{"compound": "Sr7Mg5Zn8Sn8", "space_group": "Pm-3", "method": "ML-r²SCAN", "−ε_1/ε_2 at 633 nm": 0.01}
{"compound": "MoRu6In5", "space_group": "Cmmm", "method": "ML-r²SCAN", "−ε_1/ε_2 at 633 nm": 0.00}
{"compound": "Bi8Si", "space_group": "I4/mmm", "method": "ML-r²SCAN", "−ε_1/ε_2 at 633 nm": 1.30}
{"compound": "BaIr2Sb2", "space_group": "I4/mmm", "method": "ML-r²SCAN", "−ε_1/ε_2 at 633 nm": 0.05}
{"compound": "Pd9ZnIn2", "space_group": "P4/mmm", "method": "ML-r²SCAN", "−ε_1/ε_2 at 633 nm": 0.28}
{"compound": "CaTi5Mn3Pd2Ru", "space_group": "I4_1md", "method": "ML-r²SCAN", "−ε_1/ε_2 at 633 nm": 0.04}
{"compound": "Ce6V6Ge3Mo", "space_group": "I4/mmm", "method": "ML-r²SCAN", "−ε_1/ε_2 at 633 nm": 0.03}
{"compound": "Mg4YCu3", "space_group": "P4/mmm", "method": "ML-r²SCAN", "−ε_1/ε_2 at 633 nm": 1.24}
{"compound": "Al4MgAg", "space_group": "P4/mmm", "method": "ML-r²SCAN", "−ε_1/ε_2 at 633 nm": 0.65}
{"compound": "Y2Sc2Ga", "space_group": "Cmmm", "method": "ML-r²SCAN", "−ε_1/ε_2 at 633 nm": 0.09}
{"compound": "PrCu2Si2", "space_group": "I4/mmm", "method": "ML-r²SCAN", "−ε_1/ε_2 at 633 nm": 0.01}
{"compound": "ScAl2", "space_group": "Cmmm", "method": "ML-r²SCAN", "−ε_1/ε_2 at 633 nm": 0.05}